Cl₂Sn (C2/m, no. 12); ML-r²SCAN+rVV10; bulk/shear modulus ratio: 2.18
K2LiVO4 (Cmc21); ML-r²SCAN; maximum piezoelectric energy-harvesting figure of merit (FOM): 0.67 GPa
BaCe₃F₆O₄ (Fm3̄m, no. 225); ML-r²SCAN; IIR of the strongest band: 5312 km/mol
Pd₂Se₄Si (I4/m, no. 87); ML-GW (G₀W₀@r²SCAN); estimated energy gap including spin-orbit interaction: 1.59 eV
CdN₃Zr₄ (P6₃/mmc, no. 194); ML-r²SCAN; lowest plasmon frequency: 13.5 eV
GdInS₆Sr₃ (R3̄c, no. 167), at 300 K; ML-r²SCAN+rVV10; volumetric specific heat at constant volume: 1.60 MJ/(m³ K)
C₁₄H₁₈Cl₄MoB₂ (C2/m, no. 12); ML-HSE; estimated min. direct gap: 2.02 eV
C₇EuNi₃Sm₄V₂₃ (P1̄, no. 2); ML-r²SCAN; rms band velocity at the Fermi level: 1.44 ×10⁵ m/s
Cs₄GeSe₄ (P4̄3n, no. 218); ML-r²SCAN+rVV10; ρ_calc: 4.28 g/cc
film of Pnma GdGaO₃ (110) on I4₁/amd NbBO₄ (110); ML-r²SCAN+rVV10; interface dipole potential step ΔV: -1.76 eV
Ca₈GaIn₃S₂₀Sc₄ (P3, no. 143); ML-HSE; estimated energy gap including spin-orbit interaction: 2.80 eV
film of P6₃/mmc VP (101̄0) on Fm3̄m HfN (100); ML-r²SCAN+rVV10; Φ(film) − Φ(substrate): 2.77 eV
Ir₃LaSi₂ (Imma, no. 74); ML-r²SCAN; elastic constant C11: 376 GPa
Cr₄GeO₈ (F4̄3m, no. 216), at 300 K; ML-r²SCAN; cutoff frequency for 50% of the phonon heat transport: 85.3 cm-1
3C-SiC (100) covered by ScSn₂; ML-r²SCAN with HSE06 band edges (remark: this method failed a lab check); p-type Schottky barrier: 1.92 eV
Al₂Au₄Be₉Ga₂Mg₄ (I4̄m2, no. 119); ML-r²SCAN; longitudinal wave speed cL: 5.27 km s⁻¹